Estimates for ideal, clean interfaces

* P42/mnm RuIn3(101) on Fm-3m ZrO2(110): ML-predicted r²SCAN+rVV10 work of separation 0.93 J m-2
* P-31m Ta2N (11-2-1) deposited on Cmcm YGe (111): ML-predicted r²SCAN+rVV10 work of separation 2.83 J m-2
* Ca(001) on BaO-ended BaZrO3(001) (cubic perovskite structure): ML-predicted r²SCAN+rVV10 (remark: this method failed a lab check: a work of adhesion's change between two substrates) work of separation 0.6 J m-2
* I4/m XeIF7 (001) deposited on Fm-3m ScN (100): ML-predicted r²SCAN+rVV10 work of separation 0.6 J m-2
* Fd-3m Ti2C(110) on Pm-3m CoAl(110): ML-predicted r²SCAN+rVV10 work of separation 3.47 J m-2
* Pn-3m SiC2N4 (100) deposited on R-3m Ba2PCl (10-14): ML-predicted r²SCAN+rVV10 work of separation 0.85 J m-2
* I4/mcm Co2B (101) deposited on R-3m TlBiS2 (10-14): ML-predicted r²SCAN+rVV10 (remark: this method failed a lab check: work of separation) work of separation 1.88 J m-2
* R-3m NaTmS2(0001) on Fdd2 Au2O3(100): ML-predicted r²SCAN+rVV10 work of separation 1.79 J m-2
* P63mc MoN(11-20) on Pm-3m TlBr(110): ML-predicted r²SCAN+rVV10 (remark: this method failed a lab check: work of separation) work of separation 1.2 J m-2
* K(110) on BaF2(110) (fluorite structure): ML-predicted r²SCAN+rVV10 (remark: this method failed a lab check: a work of adhesion's change between two substrates) work of separation 0.4 J m-2
* P6_3/mmc AlTi4N3 (0001) deposited on P-4m2 InGaAs2 (100) [zincblende (110)]: ML-predicted r²SCAN+rVV10 (remark: this method failed a lab check: work of separation) work of separation 2.91 J m-2
* P6_3/mmc Ti2GaN (0001) deposited on R-3m Y2C (0001): ML-predicted r²SCAN+rVV10 work of separation 2.98 J m-2
* film of Sn (100) on GeO2 (101) (rutile structure): ML-predicted r²SCAN+rVV10 (remark: this method failed a lab check: a work of adhesion's change between two substrates) work of separation 0.95 J m-2
* Fm-3m NdTe(100) on R-3m Ba3Nb2O8(01-12): ML-predicted r²SCAN+rVV10 (remark: this method failed a lab check: work of separation) work of separation 0.77 J m-2
* I4/mmm MoSi2 (001) deposited on P6_3mc MgTe (10-10): ML-predicted r²SCAN+rVV10 (remark: this method failed a lab check: work of separation) work of separation 0.79 J m-2
* Fm-3m CeO2(111) on Pnma SrCaSi(100): ML-predicted r²SCAN+rVV10 work of separation 1.27 J m-2
* P6_3/mmc Ta2GaC (0001) deposited on P6_3/mmc Cd (0001): ML-predicted r²SCAN+rVV10 work of separation 3.38 J m-2
* Fm-3m Co (110) deposited on Pm-3m TmTl (110): ML-predicted r²SCAN+rVV10 work of separation 3.1 J m-2
* P42/mnm V8N(100) on P4/mbm Nb3B2(100): ML-predicted r²SCAN+rVV10 work of separation 5.38 J m-2
* Pm-3m LaZn (100) deposited on Im-3m V (100): ML-predicted r²SCAN+rVV10 work of separation 3.09 J m-2
* Pm-3n Nb3Pt (111) deposited on Fddd TiSi2 (010): ML-predicted r²SCAN+rVV10 work of separation 4.13 J m-2
* Fd-3m ZrW2 (100) deposited on P4_2/n Zr3Ge (100): ML-predicted r²SCAN+rVV10 work of separation 4.67 J m-2
* P-6m2 MoC (10-10) deposited on Pa-3 PtAs2 (110): ML-predicted r²SCAN+rVV10 (remark: this method failed a lab check: work of separation) work of separation 2.59 J m-2
* P-62m TaN (11-20) deposited on Pm-3m BaZrO3 (100): ML-predicted r²SCAN+rVV10 (remark: this method failed a lab check: work of separation) work of separation 1.59 J m-2